{"formula": "interface between Hf0.8Sm0.2O1.9 and monolayer MoS2", "xc": "ML-r²SCAN with hybrid band edges", "remark": "a learned potential made the glass; this method failed a lab check; 4f levels left out", "conduction band lineup (Hf0.8Sm0.2O1.9 measured from MoS2) [eV]": 2.69}